the Mg3Mn2H16 (0 0 1) surface in P-4 was studied in ML-DFT (r2SCAN), where its ionization potential equals 5.50 eV.
Within ML-r²SCAN+rVV10, Mg2Sn2AsP3 in C2 is found to have a bulk modulus B0 of 62 GPa.
Within ML-r²SCAN+rVV10 with HSE06 band edges, KPrS2(0001) on a Bi2O2Se(103) substrate (remark: 4f levels left out) is found to have a ΔEv (KPrS2 relative to Bi2O2Se) of 0.97 eV.
Ti4CuSiSb2 in P2_12_12_1 was studied in ML-r²SCAN, quasi-harmonic to first order, where its mean linear thermal expansion coefficient at 300 K from r2SCAN equals 10.5 ×10⁻⁶ K⁻¹.
ordered Na1.5Li1.5Ca2YO6 in P2 was studied in ML-DFT (r2SCAN), where its conduction-band effective mass equals 2.9 mₑ.
the junction between Zn0.8125Cd0.1875S0.4375Se0.5625 and Hg0.5Zn0.5S0.625Se0.375 on Si0.125Ge0.875(001) was studied in ML-HSE06 with spin–orbit coupling (remark: this method failed a lab check), where its ΔEc (Hg0.5Zn0.5S0.625Se0.375 relative to Zn0.8125Cd0.1875S0.4375Se0.5625) equals -0.96 eV.
Within ML-DFT (r2SCAN), a-SiTaAlOxNy (Si:Ta:Al = 56:32:12, O:N = 70:30) (remark: a learned potential made the glass) is found to have an E_form of -2.28 eV per atom.
Within ML-r²SCAN with HSE06 band edges, the La/ZnO(0001) metal-semiconductor junction (remark: this method failed a lab check) is found to have an n-type SBH of -0.10 eV.